| Crystal | Symmetry | Functional | Static relative permittivity |
|---|---|---|---|
| RbSn2(PO4)3 | R-3 | ML-r2SCAN | 7.0 |
| K2PtI6 (potassium hexaiodoplatinate(IV)) | P4/mnc | ML-r2SCAN+rVV10 and HSE06 | 8.8 |
| LiLuO2 | I4_1/amd | ML-r2SCAN | 25.0 |
| Rb2NbO3F | I4mm | ML-r2SCAN | 20.1 |